Estimated by a model fitted to DFT

| Formula | System | Method | Binding energy (positive if they attract) (Br_O(0) + Si_Hf(-2) → Br_O–Si_Hf(-2)) [eV] |
|---|---|---|---|
| ferroelectric orthorhombic HfO2 | Br at a site normally held by O and the Si_Hf substitutional defect on neighbouring sites | ML-HSE06 | 1.37 |